Estimated by a model fitted to DFT

With estimated r2SCAN+rVV10, we obtain for Pbam Y4C5(100) on P63/mmc Ti2GaC(0001) a separation work of 2.2 J m-2.
With estimated r2SCAN+rVV10, we obtain for Pm-3m NbRh3(110) on Fd-3m MgAl2O4(110) (remark: this method failed a lab check: work of separation) a separation work of 2.1 J m-2.
Calculations on P-3m1 HfTe2(0001) on I4/mmm In(101) with estimated r2SCAN+rVV10 yield a separation work of 0.5 J m-2.
With estimated r2SCAN+rVV10, we obtain for hexagonal ZrNi3(0001) on hexagonal boron nitride (0001) (remark: this method failed a lab check: work of separation) a separation work of 0.6 J m-2.
With estimated r2SCAN+rVV10, we obtain for tantalum nitride (10-11) (P-6m2) on orthorhombic silicon diselenide (100) (remark: this method failed a lab check: work of separation) a separation work of 2.2 J m-2.
With estimated r2SCAN+rVV10, we obtain for hexagonal Ru7B3(0001) on hexagonal lanthanum(0001) a separation work of 4.3 J m-2.
With estimated r2SCAN+rVV10, we obtain for tetragonal molybdenum dioxide (100) on tetragonal germanium dioxide (100) (remark: this method failed a lab check: work of separation) a separation work of 0.4 J m-2.
With estimated r2SCAN+rVV10, we obtain for tetragonal titanium trialuminide (112) on monoclinic Pt3Si(110) a separation work of 4 J m-2.
With estimated r2SCAN+rVV10, we obtain for Heusler Co2MnSn(111) on orthorhombic germanium selenide (001) (remark: this method failed a lab check: work of separation) a separation work of 2.4 J m-2.
Calculations on Pnma SrRuO3(010) on Im-3m Li(100) with estimated r2SCAN+rVV10 yield a separation work of 3.2 J m-2.
Calculations on Pnma Ca2Si(001) on Ama2 Sr2SnS4(010) with estimated r2SCAN+rVV10 yield a separation work of 1.5 J m-2.
With estimated r2SCAN+rVV10, we obtain for C15 NdPt2(111) on cubic lithium antimonide (111) (remark: this method failed a lab check: work of separation) a separation work of 1.8 J m-2.
With estimated r2SCAN+rVV10, we obtain for P63/mmc Li3P(0001) on R-3m KTbS2(0001) a separation work of 0.4 J m-2.
Calculations on tetragonal silver aluminum selenide (103) on hexagonal aluminum nitride (10-10) with estimated r2SCAN+rVV10 yield a separation work of 0.9 J m-2.
With estimated r2SCAN+rVV10, we obtain for P63/mmc Re(0001) on P63/mcm Ti5Si3(10-10) a separation work of 5.2 J m-2.
With estimated r2SCAN+rVV10, we obtain for Pmmn RuB2(100) on P42/mnm TiO2(100) (remark: this method failed a lab check: work of separation) a separation work of 1.4 J m-2.